To the reader: each result here is what a machine-learned model estimates the named functional would give, not a calculation or measurement. Some random noise has been added.

The segregation energy (negative when the best interface site is more stable than a site inside the semiconductor) that ML-estimated r2SCAN assigns to an interface between V (bcc) and Si(110) containing a single Se atom replacing Si (remark: an idealized interface) is about -2.1 eV.
Within the ML-estimated r2SCAN approximation, the segregation energy (final minus initial energy as the dopant leaves the semiconductor interior for the best interface site) for the RuO2/SiGe(001) interface with N on a host lattice site (remark: an idealized interface) takes the value -1.8 eV.
In the ML-estimated r2SCAN description of N substituting for Si located at the Si(110)/YZn boundary (remark: an idealized interface), the segregation energy (final minus initial energy as the dopant leaves the semiconductor interior for the best interface site) is about -4.1 eV.
[ML-estimated r2SCAN] The segregation energy (energy change on moving the dopant from inside the semiconductor to its most stable interface site) for Bi occupying one Si site in the interfacial region of Pt2Ge/Si(111) (remark: an idealized interface) is -1.1 eV.
Next is C at a site normally held by Si at the buried interface of YCu2-covered Si(111) (remark: an idealized interface), where ML-estimated r2SCAN puts the dopant segregation energy (best interface site relative to the semiconductor interior, negative if the interface is preferred) at about -0.5 eV.
Result for one Mg atom in place of a host Si atom at an interface site in the amorphous Ga0.9Al0.1O1.5/Si(001) stack (remark: an idealized interface; a learned potential made the glass), ML-estimated r2SCAN level, segregation energy per dopant atom: -0.28 eV.
We report the ML-estimated r2SCAN segregation energy (energy change on moving the dopant from inside the semiconductor to its most stable interface site) for TaRh3 on Si(110) with B on a host lattice site at the interface (remark: an idealized interface) as -0.53 eV.
The best-site segregation energy obtained with ML-estimated r2SCAN for Mg occupying one Si site at an interface site in the PdGa/Si(001) stack (remark: an idealized interface) is -2.9 eV.
For the W interstitial at the interface of Ge(001) with an overlayer of RhGe (remark: an idealized interface), the ML-estimated r2SCAN dopant segregation energy (positive if the dopant prefers the semiconductor interior to every interface site) is -2.9 eV.
The value we adopt for the ML-estimated r2SCAN segregation energy (minimum dopant energy over interface sites minus its energy within the semiconductor) of the Mn_i defect at the Si(001) face beneath a layer of HfRh (relaxed from COD 1522742) (remark: an idealized interface) is about -3.04 eV.
For a single Cl interstitial sitting between the CaGe2 (CaSi2 type) film and the Si(111) surface (remark: an idealized interface), the dopant segregation energy expected from ML-estimated r2SCAN is about -2.9 eV.
The interfacial segregation energy (energy at the preferred interface site, taking the semiconductor interior as zero) obtained with ML-estimated r2SCAN for a single Zr interstitial at the interface of Si(001) with an overlayer of HfRu (remark: an idealized interface) is -2.1 eV.
Applied to Al on a host lattice site placed at the Nb3Ge-on-Ge(111) interface (remark: an idealized interface), ML-estimated r2SCAN gives the segregation energy (energy change on moving the dopant from inside the semiconductor to its most stable interface site) as -0.8 eV.
